{"compound": "Er2Ge2O7", "space_group": "C2/m", "method": "ML-r2SCAN", "effective mass (holes) [m_e]": 3}
{"compound": "KWP2O8", "space_group": "P-3", "method": "ML-r2SCAN", "effective mass (holes) [m_e]": 10}
{"compound": "RhLaO3", "space_group": "Pnma", "method": "ML-r2SCAN", "effective mass (holes) [m_e]": 2.2}
{"compound": "C12H9CdCl2N3", "space_group": "P-1", "method": "ML-r²SCAN+rVV10", "effective mass (holes) [m_e]": 5}
{"compound": "ScYH2Br4", "space_group": "I212121", "method": "ML-r²SCAN+rVV10", "effective mass (holes) [m_e]": 1.7}
{"compound": "TmPb2SbO6", "space_group": "R-3", "method": "ML-r2SCAN", "effective mass (holes) [m_e]": 1.4}
{"compound": "MnMgF4", "space_group": "Pnc2", "method": "ML-r²SCAN+U", "effective mass (holes) [m_e]": 16}
{"compound": "SnSbTeSI", "space_group": "R-3m", "method": "ML-r²SCAN+rVV10", "effective mass (holes) [m_e]": 0.4}
{"compound": "Ga3InN4", "space_group": "Cm", "method": "ML-r2SCAN", "effective mass (holes) [m_e]": 1.2}
{"compound": "TaNaP2Se6", "space_group": "I41/amd", "method": "ML-r²SCAN+rVV10", "effective mass (holes) [m_e]": 2.0}
{"compound": "ScCuOS", "space_group": "R-3m", "method": "ML-r2SCAN", "effective mass (holes) [m_e]": 1.3}
{"compound": "Cd4SeS3", "space_group": "Pmn21", "method": "ML-r2SCAN", "effective mass (holes) [m_e]": 1.1}
{"compound": "SrYIn3O7", "space_group": "Cmm2", "method": "ML-r2SCAN", "effective mass (holes) [m_e]": 2.2}
{"compound": "Ce2H4S", "space_group": "R-3m", "method": "ML-r2SCAN", "effective mass (holes) [m_e]": 9}
{"compound": "ULa3RbClO7", "space_group": "P4", "method": "ML-r2SCAN", "effective mass (holes) [m_e]": 42}
{"compound": "W3Sc2Ba6O18", "space_group": "R-3m", "method": "ML-r2SCAN", "effective mass (holes) [m_e]": 4}
{"compound": "In7GeCAs7S32", "space_group": "P1", "method": "ML-r²SCAN+rVV10", "effective mass (holes) [m_e]": 4}
{"compound": "KCsGeSeS2", "space_group": "C2/m", "method": "ML-r²SCAN+rVV10", "effective mass (holes) [m_e]": 2.1}
{"compound": "NpSnF6", "space_group": "Fm-3m", "method": "ML-r2SCAN", "effective mass (holes) [m_e]": 2.8}
{"compound": "CaCdPd3O8", "space_group": "Pbcm", "method": "ML-r²SCAN+U", "effective mass (holes) [m_e]": 3.1}
{"compound": "Y6PbS10", "space_group": "R-3m", "method": "ML-r²SCAN+rVV10", "effective mass (holes) [m_e]": 1.2}
{"compound": "K3TcO2C4Si4", "space_group": "P-1", "method": "ML-r2SCAN", "effective mass (holes) [m_e]": 1.8}
{"compound": "TiGaLiO4", "space_group": "I-4", "method": "ML-r2SCAN", "effective mass (holes) [m_e]": 6}
{"compound": "MoMnKO4F", "space_group": "Pna21", "method": "ML-r2SCAN", "effective mass (holes) [m_e]": 17}